A substitutional C impurity at the O site (CO) in orthorhombic AlInZnO4 (Cmcm) was studied in ML-HSE06 (remark: further charges may be stable), where its acceptor ionization energy (0/-1) equals 2.03 eV.
Sr2NiWO6 (I4/m) was studied in ML-HSE06, where its ε_inf equals 4.28.
Within ML-r2SCAN with HSE06 band edges, a substitutional In impurity at the Sr site (InSr) in orthorhombic MgSrF4 (Cmc21) (remark: further charges may be stable) is found to have an acceptor ionization energy (0/-1) of 6.01 eV.
the (0001) hexagonal BiPtSr surface (P-6m2) was studied in ML-r2SCAN, where its ΔE_CH3* (r2SCAN) equals 0.39 eV.